Surrogate-model predictions for possibly hypothetical materials (not calculations):

As4Hg3Li6S12 in R3, lithium-site vacancy (VLi); ML-r2SCAN with HSE06 band edges (remark: further charges may be stable); acceptor level (0/−) below E_c 2.22 eV
Ag2BaS3SeSn in P1, substitutional carbon on the sulfur site (CS); ML-HSE06 hybrid DFT (remark: further charges may be stable); acceptor level (0/−) below E_c 0.84 eV
ordered Ge0.5Si0.5O2 in P3121, substitutional chlorine on the oxygen site (ClO); ML-r2SCAN with HSE06 band edges (remark: further charges may be stable); acceptor level (0/−) below E_c 1.66 eV
Nb3O12RbRu2 in R-3, oxygen-site vacancy (VO); ML-r2SCAN with HSE06 band edges (remark: further charges may be stable); acceptor level (0/−) below E_c 0.43 eV
BeHgTe2 in I-42d, substitutional carbon on the tellurium site (CTe); ML-r2SCAN+rVV10 with HSE06 band edges (remark: further charges may be stable); acceptor level (0/−) below E_c 1.64 eV
ordered W0.875Mo0.125O2 in P-6m2, tungsten-site vacancy (VW); ML-HSE06 hybrid DFT (remark: further charges may be stable); acceptor level (0/−) below E_c 1.21 eV
La2Hf2O7 in Fd-3m, La on Hf's site; ML-r2SCAN with HSE06 band edges (remark: further charges may be stable); acceptor level (0/−) below E_c 5.02 eV
Ge2TeSe in R3m, N on Se's site; ML-HSE06 hybrid DFT (remark: further charges may be stable); acceptor level (0/−) below E_c 0.39 eV
N2O3Zr3 in Cm, substitutional vanadium on the zirconium site; ML-HSE06 hybrid DFT (remark: further charges may be stable); acceptor level (0/−) below E_c 1.81 eV
CaO6TeTi in P312, substitutional sodium on the calcium site (NaCa); ML-r2SCAN with HSE06 band edges (remark: further charges may be stable); acceptor level (0/−) below E_c 3.41 eV
lithium hexafluoroantimonate in R-3, hydrogen at an interstitial site (H_i); ML-r2SCAN with HSE06 band edges (remark: further charges may be stable); acceptor level (0/−) below E_c 1.69 eV
Al2Ba2Te5 in P1, tellurium-site vacancy (VTe); ML-r2SCAN+rVV10 with HSE06 band edges (remark: further charges may be stable); acceptor level (0/−) below E_c 0.40 eV
Bi3ScSe6 in P21/m, substitutional iron on the scandium site (FeSc); ML-r2SCAN+rVV10 with HSE06 band edges (remark: further charges may be stable); acceptor level (0/−) below E_c 0.96 eV
AuGaS2 in Cc, substitutional magnesium on the gallium site (MgGa); ML-HSE06 hybrid DFT (remark: further charges may be stable); acceptor level (0/−) below E_c 2.09 eV
RhSeSi in Pbca, silicon-site vacancy (VSi); ML-HSE06 hybrid DFT (remark: further charges may be stable); acceptor level (0/−) below E_c 0.38 eV
AsF6Fr2Na in Fm-3m, substitutional nickel on the sodium site (NiNa); ML-HSE06 hybrid DFT (remark: further charges may be stable); acceptor level (0/−) below E_c 1.10 eV
Fe2ZnF5 in C2/c, interstitial Zn; ML-r2SCAN+rVV10 with HSE06 band edges (remark: further charges may be stable); acceptor level (0/−) below E_c 0.51 eV
GeMg2SiSr2 in P4mm, substitutional boron on the germanium site (BGe); ML-r2SCAN with HSE06 band edges (remark: further charges may be stable); acceptor level (0/−) below E_c 0.40 eV
Lu11Y5O24 in C2, O vacancy; ML-HSE06 hybrid DFT (remark: further charges may be stable); acceptor level (0/−) below E_c 0.09 eV
LiN3Si2 in Cmc21, substitutional palladium on the lithium site (PdLi); ML-DD-RSH-CAM (remark: further charges may be stable); acceptor level (0/−) below E_c 3.11 eV
Sr3Mg2Rb2As4 in Cm, Rb vacancy; ML-HSE06 hybrid DFT (remark: further charges may be stable); acceptor level (0/−) below E_c 1.48 eV
BaF2Lu2S7Si2 in P-1, substitutional zirconium on the lutetium site (ZrLu); ML-r2SCAN with HSE06 band edges (remark: further charges may be stable); acceptor level (0/−) below E_c 0.42 eV
KLi4NbO5 in P-1, substitutional tungsten on the niobium site (WNb); ML-r2SCAN with HSE06 band edges (remark: further charges may be stable); acceptor level (0/−) below E_c 0.68 eV
LuTe2Tl in R-3m, hydrogen at an interstitial site (H_i); ML-DD-RSH-CAM (remark: further charges may be stable); acceptor level (0/−) below E_c 0.95 eV